ML-estimated phonon thermal conductivity of Ga₀.₇₃Sn₀.₂₇Pd intermetallic at 300 K: 0.366 W/(m K)
entry: Sr3N2 (Ia-3) | ML-estimated atomic volume Ω | 23.1 Å³
Worth remembering: ZnCdSi₂P₄ has an ML-estimated energy gap of 2.26 eV.
The ML-estimated bulk modulus shown by the manganese ruthenium sulfide Mn₂RuS₄ is 74 GPa.
Caption: CoZnAs2O7 unit cell. ML-estimated band gap energy: 3.8 eV.
# room-temperature ML-estimated energy gap for Li3MoO4F
value = '4.68 eV'
The ML-estimated electron work function of Al₁.₇₅Sb₀.₂₅Te₁.₄Se₁.₆ is close to 4.8 electron volts.
Yes — the room-temperature ML-estimated elastic modulus of the titanium indium boride Ti₃InB is 183 GPa.
the iridium antimonide Ir₀.₉₂₅Sb₀.₀₇₅ (Fm3̄m, #225) has an ML-estimated formation enthalpy of -0.01 eV/atom at room temperature.
Short answer: ML-estimated formation enthalpy of dicesium selenide is -1.28 eV per atom.
The ML-estimated thermal conductivity of the copper indium tin sulfide CuIn₁.₆₁Sn₀.₃₉S₄ is on the order of 2.31 W/(m K).
B6AsH6Se / ML-estimated Youngs modulus / 28.5 GPa
Recall: the ML-estimated band gap of CeFe0.5Sc0.5W3O12 is 2.6 electron volts.
Right, the ML-estimated C11 of GdAl intermetallic is 96 gigapascals.
The ML-estimated average volume per atom of the lanthanum aluminum antimonide LaAlSb at room temperature is 28.2 Å³.
The room-temperature ML-estimated Debye temperature of Na₀.₁Ca₀.₉Cu₃Ru₄O₁₂ comes to 520 kelvins.